Formula  Space group  Case  Method  Remark  Deepest defect transition level, from the nearer of the VBM and CBM [eV]
rhombohedral RbTlNiSnO4  No. 146  V_{O}  ML-r2SCAN, against HSE06's band edges  -  1.23
orthorhombic Cu2MnTe2In  No. 36  Zn_{i}  ML-r2SCAN+rVV10, against HSE06's band edges  -  0.343
AlPoI  Pnma  Zn on Al's site  ML-r2SCAN+rVV10, against HSE06's band edges  -  0.58
In3GaO6  Ia-3  interstitial H  ML-r2SCAN, against HSE06's band edges  -  0.219
CrN2  P-6m2  I on N's site  ML-r2SCAN, against HSE06's band edges  -  0.461
CdZn2BeTe4  Pmc21  interstitial Cl  ML-r2SCAN+rVV10, against HSE06's band edges  -  0.68
TiPtSn  F-43m  interstitial Na  ML-r2SCAN+rVV10, against HSE06's band edges  -  0.180
rhombohedral Ba2BiGaO6  No. 166  K_{Ba}  ML-r2SCAN+rVV10, against HSE06's band edges  -  0.53
monoclinic LiZnAlS3  No. 9  P_{S}  ML-r2SCAN, against HSE06's band edges  -  1.69
rhombohedral HfSnO3  No. 148  La_{Hf}  ML-r2SCAN+rVV10, against HSE06's band edges  -  0.427
monoclinic Al4GeO8  No. 12  As_{i}  ML-r2SCAN, against HSE06's band edges  -  2.57
TbBi3O6  R-3  interstitial K  ML-r2SCAN, against HSE06's band edges  4f levels left out  0.87
monoclinic SiSeS  No. 14  Ti_{Si}  ML-r2SCAN+rVV10, against HSE06's band edges  -  0.91
TiV2O7  Pa-3  Sn on V's site  ML-r2SCAN, against HSE06's band edges  -  1.24
Sc2Ti2O7  C2/m  Ir on Sc's site  ML-r2SCAN, against HSE06's band edges  -  2.56
trigonal TmCu3I3Br3  No. 162  H_{i}  ML-r2SCAN+rVV10, against HSE06's band edges  4f levels left out  0.88
tetragonal Nb2O5 (diniobium pentoxide)  No. 129  Be_{Nb}  ML-r2SCAN, against HSE06's band edges  -  1.44
cubic BeS (beryllium monosulfide)  No. 216  Tl_{Be}  ML-r2SCAN, against HSE06's band edges  -  1.09
tetragonal CsMg7Zn7Si17As31  No. 82  Zn_{Si}  ML-r2SCAN+rVV10, against HSE06's band edges  -  0.426
triclinic ordered Sb2Se2.25S0.75  No. 2  Na_{i}  ML-r2SCAN+rVV10, against HSE06's band edges  -  0.225
rhombohedral BeInAsSe  No. 160  H_{i}  ML-r2SCAN+rVV10, against HSE06's band edges  -  0.53
tetragonal K2TeCl4  No. 139  Sb_{Te}  ML-r2SCAN+rVV10, against HSE06's band edges  -  1.31
MgTe  F-43m  Sn on Te's site  ML-r2SCAN+rVV10, against HSE06's band edges  -  1.50
hexagonal SiC (carborundum)  No. 186  Ag_{i}  ML-r2SCAN, against HSE06's band edges  -  0.73
N3S4  P21/c  Se on N's site  ML-r2SCAN+rVV10, against HSE06's band edges  -  0.99
monoclinic Zn2Al2Se5  No. 4  As_{Se}  ML-r2SCAN, against HSE06's band edges  -  1.18
trigonal Cs3La2I6Br3  No. 164  Se_{I}  ML-r2SCAN+rVV10, against HSE06's band edges  -  1.24
YAl7N8  Cm  Be on Al's site  ML-r2SCAN, against HSE06's band edges  -  1.33
cubic ordered In0.875Ga0.125As  No. 216  As_{In}  ML-r2SCAN+rVV10, against HSE06's band edges  -  0.160
monoclinic Bi2Mo3O12 (dibismuth trimolybdenum dodecaoxide)  No. 14  Co_{Bi}  ML-r2SCAN, against HSE06's band edges  -  1.30
monoclinic As2O2(O2)  No. 12  Br_{i}  ML-r2SCAN, against HSE06's band edges  -  1.78
monoclinic Cs2SiSe4  No. 12  V_{Se}  ML-r2SCAN, against HSE06's band edges  -  0.87